Estimates, from a fitted model

YCo1.8As0.6P1.4 / ML-estimated phononic thermal conductivity / 5.5 W/(m K)

Property summary for As1 Cu1 Na2 [Cmcm, No. 63]: ML-estimated phonon thermal conductivity, 1.66 W/(m K).

The material of interest, Na3Cd0.6Hg0.4SbSe4, has an ML-estimated phononic thermal conductivity of 0.53 W/(m K).